Ni1 Pb2 (#225) | ML-r2SCAN | mean linear CTE at 300 K 18.3 ×10⁻⁶ K⁻¹
Ce1 Ge2 S13 Sr2 Th3 (#2) | ML-r²SCAN+rVV10 | mean linear CTE at 300 K 11.0 ×10⁻⁶ K⁻¹
calcium disilicide (#166) | ML-r2SCAN | mean linear CTE at 300 K 9.2 ×10⁻⁶ K⁻¹
MnB2 (P6/mmm) | ML-r²SCAN, quasi-harmonic to first order | average linear CTE at 300 K (r2SCAN) 8.1 ×10⁻⁶ K⁻¹
titanium monoselenide (#194) | ML-r²SCAN, quasi-harmonic to first order | average linear CTE at 300 K (r2SCAN) 12.2 ×10⁻⁶ K⁻¹
Re2Mg (I4/mcm) | ML-r²SCAN, quasi-harmonic to first order | average linear CTE at 300 K (r2SCAN) 6.9 ×10⁻⁶ K⁻¹
O20 V5 W3 (#2) | ML-r²SCAN, quasi-harmonic to first order | average linear CTE at 300 K (r2SCAN) 4.8 ×10⁻⁶ K⁻¹
Pd1 Y2 Zn1 (#123) | ML-r2SCAN | mean linear CTE at 300 K 13.2 ×10⁻⁶ K⁻¹
B6 Be3 N2 O11 Zn2 (#139) | ML-r²SCAN, quasi-harmonic to first order | average linear CTE at 300 K (r2SCAN) 3.5 ×10⁻⁶ K⁻¹
C1 Ga6 V2 Zr2 (#47) | ML-r²SCAN, quasi-harmonic to first order | average linear CTE at 300 K (r2SCAN) 10.5 ×10⁻⁶ K⁻¹
Pd1 Pt1 Si1 (#1) | ML-r2SCAN | mean linear CTE at 300 K 9.9 ×10⁻⁶ K⁻¹
C17H18O3 (#2) | ML-r²SCAN+rVV10, quasi-harmonic to first order | average linear CTE at 300 K (r2SCAN) 22.9 ×10⁻⁶ K⁻¹